# Values estimated by a neural network for known or invented materials

formula; symmetry; case; theory; remark; transition level below conduction band (0/-1) [eV]
zinc germanium diarsenide; I-42d; neodymium substituting for zinc (Nd_Zn); ML-r2SCAN with HSE06 band edges; "further charges may be stable; 4f levels left out"; 0.01
Sr15Zr3P6O13; Pmc21; O vacancy; ML-r2SCAN+rVV10 with HSE06 band edges; further charges may be stable; 0.15
La2Ca2Na3AsS6O3; P-1; calcium on the lanthanum site (Ca_La); ML-DD-RSH-CAM; further charges may be stable; 2.48
Cu2FeGeSe2S2; Fmm2; N on S's site; ML-r2SCAN with HSE06 band edges; further charges may be stable; 1.25